ML-r2SCAN+rVV10 gives Mo7WO16F16 (P1, no. 1) a compression modulus of 23 GPa.